Compound  Symmetry  Case  Functional  Result
Li6Ca3MgP2N8(102) slab  P1, No. 1  from the bulk band edges  ML-HSE06 hybrid DFT  ionization energy 3.5 eV
SrB2Se4  R-3, No. 148  T = 300 K  ML-r²SCAN+rVV10  isotopically pure lattice thermal conductivity 0.6 W/(m K)